{"compound": "MgSc3Zr2N6", "space_group": "C2/m", "method": "ML-r²SCAN", "rigidity modulus [GPa]": 168}
{"compound": "Au7Sc", "space_group": "P4/mmm, no. 123", "method": "ML-r²SCAN", "rigidity modulus [GPa]": 24.3}
{"compound": "AgPdBaP2", "space_group": "P4/nmm, no. 129", "method": "ML-r²SCAN", "rigidity modulus [GPa]": 42.2}
{"compound": "Pb4TaLu4AcO18", "space_group": "Fd-3m, no. 227", "method": "ML-r²SCAN", "rigidity modulus [GPa]": 78}